Ta2Co/H-terminated diamond(110) stack
functional: ML-r2SCAN
interface energy: 1.84 J/m²

HfRh3/ZnS(001) stack
functional: ML-r2SCAN
interface energy: 0.43 J/m²

Ti2AlC/F-terminated diamond(110) stack
functional: ML-r2SCAN
interface energy: -4.74 J/m²

HfW2/4H-SiC(000-1) stack
functional: ML-r2SCAN
interface energy: 0.73 J/m²

La3In/AlGaN2(000-1) stack
functional: ML-r2SCAN
interface energy: -0.31 J/m²

Hf5Ga3 on AlGaN2(000-1)
functional: ML-r2SCAN
interface energy: -0.30 J/m²

Hf5Si3/Si(111) stack, with interfacial Sc
functional: ML-r2SCAN
interface energy: 0.53 J/m²

TiCu/Si(100) stack, with interfacial H
functional: ML-r2SCAN
interface energy: -0.28 J/m²

HfNi2Ga/GaN(0001) stack
functional: ML-r2SCAN
interface energy: 1.00 J/m²

RhPb/CdZnTe2(001) stack
functional: ML-r2SCAN
interface energy: 0.49 J/m²

CrP2/BeTe(001) stack
functional: ML-r2SCAN
interface energy: 1.42 J/m²

TaRu on In2AsP(110)
functional: ML-r2SCAN
interface energy: 0.37 J/m²

Zr on BeTe(110)
functional: ML-r2SCAN
interface energy: -0.24 J/m²

HfRh3/AlGaN2(0001) stack
functional: ML-r2SCAN
interface energy: 1.43 J/m²

YCu5/InP(100) stack
functional: ML-r2SCAN
interface energy: -0.13 J/m²

NiP/InAlAs2(001) stack
functional: ML-r2SCAN
interface energy: 1.12 J/m²

ZrRu2/Si(100) stack
functional: ML-r2SCAN
interface energy: -0.26 J/m²

LaPd3/BAs(110) stack
functional: ML-r2SCAN
interface energy: 0.54 J/m²

ScIn3/O-terminated diamond(100) stack
functional: ML-r2SCAN
interface energy: -4.42 J/m²

YC2/AlN(10-10) stack
functional: ML-r2SCAN
interface energy: 1.64 J/m²

AuCu/ZnS(110) stack
functional: ML-r2SCAN
interface energy: 1.04 J/m²

ScNiGa2/AlGaN2(0001) stack
functional: ML-r2SCAN
interface energy: 0.47 J/m²

La2Ni3 on BeTe(110)
functional: ML-r2SCAN
interface energy: -1.39 J/m²

PdSn/AlGaN2(000-1) stack
functional: ML-r2SCAN
interface energy: 2.17 J/m²